Estimates for ideal, clean interfaces

formula; functional; remark; work per unit area to separate the interface into two free surfaces [J m-2]
rhombohedral NaYS₂ (0001) covered by cubic Ir (111); ML-predicted r2SCAN+rVV10; this method failed a lab check: work of separation; 0.6
orthorhombic Rh₂O₃ (001) covered by rhombohedral LiPb (112̄0); ML-predicted r2SCAN+rVV10; this method failed a lab check: work of separation; 2.4